These calculated values have been blurred a little, so none is exact

We ran approximate HSE06 on Sc on the Hf sublattice in the first coordination shell of N at a site normally held by O in ferroelectric orthorhombic HfO2 and found that its transition level above valence band (+1/0) is 2.11 eV. When the Cl_O-Zn_Al pair in corundum (Al2O3) is calculated with approximate HSE06, the (+2/+1) level measured from the valence band maximum is 0.62 eV. When Sr on Zr's site next to a vacancy of O in monoclinic ZrO2 (space group P21/c) is calculated with approximate HSE06 (remark: the host may rearrange around Sr_Zr–v_O(+2)), the energy of the +2/0 transition above the valence band top is 0.52 eV. When N on C's site next to Sn on C's site in C (space group Fd-3m) is calculated with approximate HSE06, the transition level above valence band (0/-1) is 4.24 eV. When a vacancy on the Hf sublattice as a nearest neighbour of one Ta atom in place of a host Hf atom in Hf0.5Zr0.5O2 in hafnia's polar orthorhombic form, with Hf and Zr in alternate (001) planes is calculated with approximate HSE06 (remark: the host may rearrange around Ta_Hf–v_Hf(+1); the host may rearrange around Ta_Hf–v_Hf(0)), the ε(+1/0) − E_V is 1.71 eV.